# Learned estimates of DFT results for real and hypothetical materials

- CsMgCl3 (space group P4/mbm): ML-DFT (r2SCAN) static dielectric constant ε0 7.9
- TlNbI3Br3 (space group R3, No. 146), (10-14)-oriented surface: ML-r2SCAN+rVV10 surface formation energy 0.18 J/m²
- NiTe2–single-layer MoTe2 interface: ML-r2SCAN+rVV10 unrelaxed interfacial cleavage energy 0.31 J/m²
- C8H12CaN2O8 (space group P2_1/c, No. 14): ML-r2SCAN+rVV10 hole effective mass 8.8 mₑ